Rough figures, taken from calculations and perturbed at random.

In the approximate r²SCAN description of a Σ19(116) grain boundary in Cu with C in hole 1 and C for its roomy atom, the energy of segregation per defect is -1.7 eV.
Applied to the fluorine-fluorine pair (FO–FO) in quartz-type GeO2, approximate r²SCAN gives the pair binding energy (positive if bound) for (F_O–F_O) (q = +2) formed from F_O (q = +1) + F_O (q = +1) as -0.33 eV.
Using approximate HSE, we find that the energy barrier for three-dimensional migration for migration of the bromine interstitial in GeO2 (P42/mnm, rutile, charge state -1) is 1.0 eV.
Q: What is the approximate r2SCAN+rVV10 with HSE06 band edges hole injection barrier for FeSi2 (110) covered by NdGa2 (10-11) (remark: this method failed a lab check: a barrier's change between two metals on one substrate; 4f levels left out)? A: about 0.6 eV.
The approximate r²SCAN data give the metastable (0/1-) level relative to the valence band maximum for the indium-lutetium pair (InHf–LuHf) in baddeleyite-type HfO2 (remark: the host may rearrange around In_Hf–Lu_Hf(0)) as 0.9 eV.
The approximate r2SCAN+rVV10 with HSE06 band edges number for the electron barrier from MoSTe into PtTe2 of the 2D heterostructure PtTe2/MoSTe is about -0.58 eV.
Checked the approximate r2SCAN (VASP, relaxed) shift in the Schottky barrier for electrons for the Sb-doped a-Ti0.50Si0.50/Si contact (sample 17, dopant on Si site 1 in plane 4, with 4 Si neighbors) and got -0.63 eV.
For the energy of segregation from the bulk of Ga replacing Ge at site 6 of an amorphous Ti0.33(Si,Ge)0.67 film in contact with Si0.5Ge0.5 (sample 3, coordination: 3 Ti, 1 Ge, 2 Si), approximate HSE06+SOC yields -0.96 eV.
The value we adopt for the approximate HSE06+SOC shift in the Schottky barrier for electrons of antimony incorporated in the film on the Si site surrounded by 4 Ti and 3 Si atoms (site 10) in wide sample 10 of silicon contacted with amorphous Ti0.50Si0.50 is 0.00 eV.
Property: segregation energy from bulk GaN; system: P substituting for N at the In0.25Ga0.75N/GaN(0001) heterointerface (0.71×10¹⁴ per cm²); approximate r²SCAN value: -0.50 eV.
The approximate r²SCAN 3D migration energy Em (upper bound) for migration of the tin interstitial in HfO4Si (I41/amd, zircon-type, charge state +4) is about 2.03 eV.
